Machine-learning estimates, not calculations

[estimated r2SCAN+rVV10] tetragonal Ba₂ZnN₂(101) deposited on trigonal HfS₂(0001): work per unit area to separate the interface into two free surfaces = 0.66 J/m²
[estimated r2SCAN+rVV10] tetragonal AgIn₅Se₈(001) deposited on tetragonal KrF₂(101): work per unit area to separate the interface into two free surfaces = 0.21 J/m²
[estimated r2SCAN+rVV10] cubic Al(110) deposited on trigonal CaMg₂As₂(101̄1) (remark: this method failed a lab check: work of separation): work per unit area to separate the interface into two free surfaces = 0.88 J/m²
[estimated r2SCAN+rVV10] cubic TiN(100) deposited on trigonal TiS₂(0001) (remark: this method failed a lab check: work of separation): work per unit area to separate the interface into two free surfaces = 1.43 J/m²
[estimated r2SCAN+rVV10] cubic TbHg(111) deposited on cubic ScSe(100): work per unit area to separate the interface into two free surfaces = 1.31 J/m²
[estimated r2SCAN+rVV10] hexagonal Na₃Sb(101̄0) deposited on rhombohedral MoS₂(0001): work per unit area to separate the interface into two free surfaces = 0.35 J/m²
[estimated r2SCAN+rVV10] cubic Pd₃Sn(111) deposited on trigonal Ba₃MgNb₂O₉(0001) (remark: this method failed a lab check: work of separation): work per unit area to separate the interface into two free surfaces = 1.15 J/m²
[estimated r2SCAN+rVV10] Fddd TiSi2(111) on P-3m1 SrMg2Bi2(10-11) (remark: this method failed a lab check: work of separation): work per unit area to separate the interface into two free surfaces = 0.98 J/m²
[estimated r2SCAN+rVV10] P4/mbm Hf3Si2(110) on P-3m1 ZrS2(0001) (remark: this method failed a lab check: work of separation): work per unit area to separate the interface into two free surfaces = 2.84 J/m²
[estimated r2SCAN+rVV10] orthorhombic Pd₃S(001) deposited on cubic LuS(100): work per unit area to separate the interface into two free surfaces = 2.51 J/m²
[estimated r2SCAN+rVV10] cubic YMg(100) deposited on tetragonal AgLaOS(001) (remark: this method failed a lab check: work of separation): work per unit area to separate the interface into two free surfaces = 3.17 J/m²
[estimated r2SCAN+rVV10] cubic ZrIr₃(100) deposited on cubic CoGa(110): work per unit area to separate the interface into two free surfaces = 4.44 J/m²
[estimated r2SCAN+rVV10] cubic Cu(110) deposited on tetragonal InGaSb₂(100) [zincblende (110)] (remark: this method failed a lab check: work of separation): work per unit area to separate the interface into two free surfaces = 2.07 J/m²
[estimated r2SCAN+rVV10] orthorhombic Ni₂Ge(101) deposited on cubic V(111): work per unit area to separate the interface into two free surfaces = 4.83 J/m²
[estimated r2SCAN+rVV10] tetragonal CuBS₂(101) deposited on monoclinic BiVO₄(010): work per unit area to separate the interface into two free surfaces = 0.73 J/m²
[estimated r2SCAN+rVV10] cubic TiN(100) deposited on hexagonal MoC(101̄0): work per unit area to separate the interface into two free surfaces = 2.23 J/m²
[estimated r2SCAN+rVV10] VN(110) covered by Rh(001) (remark: this method has passed no lab check, and failed one on pairs that react): reversible work per unit area to separate the interface into two free surfaces = 4.1 J/m²
[estimated r2SCAN+rVV10] tetragonal In(101) deposited on cubic Ti₃AlC(100): work per unit area to separate the interface into two free surfaces = 2.21 J/m²
[estimated r2SCAN+rVV10] cubic Mo₃Ga(111) deposited on hexagonal NbSe₂(0001): work per unit area to separate the interface into two free surfaces = 2.53 J/m²
[estimated r2SCAN+rVV10] cubic Ti₃AlN(100) deposited on cubic Ac(111): work per unit area to separate the interface into two free surfaces = 1.99 J/m²
[estimated r2SCAN+rVV10] tetragonal CoGa₃(001) deposited on cubic RbF(100) (remark: this method failed a lab check: work of separation): work per unit area to separate the interface into two free surfaces = 0.46 J/m²
[estimated r2SCAN+rVV10] cubic Yb(100) deposited on hexagonal TaSi₂(101̄1): work per unit area to separate the interface into two free surfaces = 2.36 J/m²
[estimated r2SCAN+rVV10] hexagonal La₁₀Si₈O₃(101̄0) deposited on tetragonal Zr₉S₂(101): work per unit area to separate the interface into two free surfaces = 2.65 J/m²
[estimated r2SCAN+rVV10] orthorhombic BaPd(010) deposited on cubic InAs(110) (remark: this method failed a lab check: work of separation): work per unit area to separate the interface into two free surfaces = 1.09 J/m²
[estimated r2SCAN+rVV10] cubic LaTe(100) deposited on hexagonal MoN(101̄0): work per unit area to separate the interface into two free surfaces = 1.78 J/m²
[estimated r2SCAN+rVV10] tetragonal Nb₃Si₂(111) deposited on cubic VIr₃(100): work per unit area to separate the interface into two free surfaces = 5.09 J/m²
[estimated r2SCAN+rVV10] Pnma PtSi(101) on Fm-3m Ca(111): work per unit area to separate the interface into two free surfaces = 2.72 J/m²
[estimated r2SCAN+rVV10] P6222 TaGe2(0001) on R3m NiS(10-11): work per unit area to separate the interface into two free surfaces = 2.28 J/m²
[estimated r2SCAN+rVV10] Pm-3m FeCo(110) on Fd-3m HfMo2(110): work per unit area to separate the interface into two free surfaces = 4.44 J/m²
[estimated r2SCAN+rVV10] B-terminated MgB₂(0001) covered by Ga(010) (remark: this method has passed no lab check, and failed one on pairs that react): reversible work per unit area to separate the interface into two free surfaces = 3.16 J/m²
[estimated r2SCAN+rVV10] cubic Co₂FeAl(110) deposited on cubic ErAuSn(110) (remark: this method failed a lab check: work of separation): work per unit area to separate the interface into two free surfaces = 2.92 J/m²
[estimated r2SCAN+rVV10] cubic ScAl₃(100) deposited on cubic SrHg(100): work per unit area to separate the interface into two free surfaces = 2.11 J/m²